A fitted model's guesses for known or invented materials:

According to ML-DD-RSH-CAM with spin-orbit coupling, CNb3O6 [R-3] has an estimated band gap of 1.4 eV. At the ML-HSE06 level, In5P3Te3 [I-4] shows an estimated band gap of 1.1 eV. At the ML-HSE06 level, EuGdCuMo<sub>3</sub>O<sub>8</sub> [P-1] shows an estimated band gap of 0.4 eV. According to ML-HSE06, Mn4 S8 Y1 [No. 40] has an estimated band gap of 0.5 eV. At the ML-HSE06 level, Be<sub>3</sub>ScN<sub>3</sub> [P6<sub>3</sub>/mmc] shows an estimated band gap of 2.5 eV. According to ML-HSE06, Ca2Pd4BaSi3 [P-4m2] has an estimated band gap of 0.0 eV. At the ML-HSE06 level, K<sub>3</sub>NaZn<sub>2</sub>Sn<sub>2</sub> [Pm] shows an estimated band gap of 0.5 eV. At the ML-DD-RSH-CAM with spin-orbit coupling level, Sr<sub>2</sub>Sc<sub>2</sub>Te<sub>5</sub> [P2<sub>1</sub>/c] shows an estimated band gap of 1.4 eV. At the ML-HSE06 level, C10H12ClN3O3S [Cc] shows an estimated band gap of 4.1 eV. At the ML-HSE06 level, Np<sub>2</sub>BrCl<sub>8</sub> [C2/m] shows an estimated band gap of 0.0 eV. At the ML-HSE06 level, Sc6PtSe2 [P-62m] shows an estimated band gap of 0.0 eV. At the ML-HSE06 level, BaMg<sub>3</sub>CdTe<sub>5</sub> [P2<sub>1</sub>3] shows an estimated band gap of 2.7 eV.